# Properties predicted by machine learning (not simulated directly)

ML-r2SCAN+rVV10 and r2SCAN run on Bi2O2S3Sr2 [P63mc] finished: hole–LO-phonon Fröhlich coupling αh = 2.1
ML-r2SCAN run on CuTi2Zn8 [C2/m] finished: cohesive energy (E_coh) = 2.4 eV per atom
ML-r2SCAN+rVV10 run on Au2Bi6CuSr6 [I-4] finished: N(EF) = 0.39 per eV per atom
ML-r2SCAN run on RbH2Cl3O9 [P1], (001) surface, from the bulk band edges finished: conduction band minimum below the vacuum level = 2.0 eV